Estimated by a model fitted to DFT

When the Fe-vacancy pair (FeHf–VHf) in m-hafnium oxide is calculated with ML-predicted HSE06, the binding energy (positive if they attract) (Fe_Hf(-1) + v_Hf(-4) → Fe_Hf–v_Hf(-5)) is -0.57 eV.